Estimated by a model fitted to DFT

With surrogate r2SCAN+rVV10, we obtain for cubic Al(110) on top of orthorhombic FeB(210) a work of separation of 2.42 J m⁻².

With surrogate r2SCAN+rVV10, we obtain for cubic YAg(111) on top of hexagonal CdSe(0001)A (remark: this method failed a lab check: work of separation) a work of separation of 2.15 J m⁻².

With surrogate r2SCAN+rVV10, we obtain for cubic LaSe(100) on top of tetragonal CrO2(100) a work of separation of 2.87 J m⁻².

With surrogate r2SCAN+rVV10, we obtain for orthorhombic Mo2C(101) on top of tetragonal CuGaTe2(103) (remark: this method failed a lab check: work of separation) a work of separation of 2.58 J m⁻².

With surrogate r2SCAN+rVV10, we obtain for the NiAl(110)/scheelite-structured LiYF4(101) interface (remark: this method failed a lab check: a work of adhesion's change between two substrates) a work of separation of 0.47 J m⁻².

With surrogate r2SCAN+rVV10, we obtain for orthorhombic ZrGe(010) on top of orthorhombic ZnGeN2(010) (remark: this method failed a lab check: work of separation) a work of separation of 2.25 J m⁻².

With surrogate r2SCAN+rVV10, we obtain for cubic Mg3P2(110) on top of cubic BeS(110) a work of separation of 0.61 J m⁻².

With surrogate r2SCAN+rVV10, we obtain for tetragonal Zr9S2(101) on top of rhombohedral RbTmS2(10-14) (remark: this method failed a lab check: work of separation) a work of separation of 1.64 J m⁻².

Calculations on hexagonal LaGa2(0001) on top of orthorhombic Si2N2O(100) with surrogate r2SCAN+rVV10 (remark: this method failed a lab check: work of separation) yield a work of separation of 4.01 J m⁻².

Calculations on TiSi2(010) [Cmcm] on top of cubic RbBr(100) with surrogate r2SCAN+rVV10 (remark: this method failed a lab check: work of separation) yield a work of separation of 0.51 J m⁻².

Calculations on cubic HfIr3(110) on top of trigonal Ta2C(0001) with surrogate r2SCAN+rVV10 yield a work of separation of 6.7 J m⁻².

Calculations on Pm-3m SmRh(100) on P41212 Ti5Si4(001) with surrogate r2SCAN+rVV10 yield a work of separation of 4.58 J m⁻².

With surrogate r2SCAN+rVV10, we obtain for cubic TiRe(111) on top of hexagonal LaZn5(10-10) a work of separation of 3.94 J m⁻².

Calculations on rhombohedral CaPtF6(01-12) on top of tetragonal Zr3GeO8(101) with surrogate r2SCAN+rVV10 yield a work of separation of 0.9 J m⁻².

Calculations on orthorhombic Y3Ge5(001) on top of cubic TaN(100) with surrogate r2SCAN+rVV10 yield a work of separation of 1.71 J m⁻².

With surrogate r2SCAN+rVV10, we obtain for TiO2(110) [P42/mnm] on top of cubic Li2AgSb(110) a work of separation of 1.3 J m⁻².

Calculations on Ni(111) on Ti2N(111) (anti-rutile structure) with surrogate r2SCAN+rVV10 (remark: this method has passed no lab check, and failed one on pairs that react) yield a work of separation of 3.71 J m⁻².

With surrogate r2SCAN+rVV10, we obtain for orthorhombic Ga(100) on top of cubic KF(100) (remark: this method failed a lab check: work of separation) a work of separation of 0.35 J m⁻².

With surrogate r2SCAN+rVV10, we obtain for orthorhombic SrNbO3(101) on top of orthorhombic YGe3(010) a work of separation of 3.07 J m⁻².

With surrogate r2SCAN+rVV10, we obtain for cubic LaRh2(100) on top of hexagonal ZnO(11-20) (remark: this method failed a lab check: work of separation) a work of separation of 2.14 J m⁻².

With surrogate r2SCAN+rVV10, we obtain for hexagonal MoC(10-10) on top of cubic AgBr(100) (remark: this method failed a lab check: work of separation) a work of separation of 1.15 J m⁻².

Calculations on orthorhombic Pd3B(001) on top of tetragonal Hf5Te4(110) with surrogate r2SCAN+rVV10 yield a work of separation of 2 J m⁻².

Calculations on the Cu(111)/Al-terminated 312 MAX-structured Ti3AlC2(0001) interface with surrogate r2SCAN+rVV10 (remark: this method has passed no lab check, and failed one on pairs that react) yield a work of separation of 3.21 J m⁻².

With surrogate r2SCAN+rVV10, we obtain for cubic Al(110) on top of tetragonal La2BiO2(101) a work of separation of 1.25 J m⁻².